the InAlAs2(001)–Ta5Sb4 interface was studied in ML-r2SCAN with HSE06 band edges (remark: this method failed a lab check), where its electron barrier equals 0.63 eV.